ML estimates for known or invented materials (not simulated directly):

Crystal	Symmetry	System	Functional	Remark	Result
NbS2/single-layer WSe2 contact	-	-	ML-r2SCAN+rVV10	-	work of adhesion W_adh for rigid separation 0.36 J m-2
Co2RhGa4	#139	-	ML-r²SCAN	-	intraband plasma frequency 3.98 eV
Sc2Pd5Si3	#156	-	ML-r²SCAN	-	predicted band gap Eg 0.00 eV
Pd3Sc2S6	#4	(110) surface plane	ML-r²SCAN	-	ionisation energy 5.82 eV
Rb2NaCe3Zr6Sb12	#119	-	ML-HSE06	-	predicted band gap Eg 0.00 eV
NbO (niobium monoxide)	#83	-	ML-r²SCAN	-	modulus of rigidity 122 GPa
a-B0.59Al0.32Si0.09O1.545	-	-	ML-r²SCAN	a learned potential made the glass	DC dielectric constant 4.65
LiAl2AsWO9	#108	-	ML-r²SCAN	-	bulk modulus K 211 GPa
4H-SiC(0001) contacted by PdSi	-	-	ML-r2SCAN with HSE06 band edges	this method failed a lab check	n-type SBH 1.65 eV
LaBi3V4O16	#21	-	ML-r2SCAN and HSE06	-	static εr 37.4
a-Mg0.34Si0.27Al0.26Sn0.13O1.53	-	-	ML-r2SCAN+rVV10	a learned potential made the glass	per-atom formation energy -2.83 eV/atom
BaAgAs	#194	(10-11) surface plane, from the bulk band edges	ML-HSE06	-	ionisation energy 2.34 eV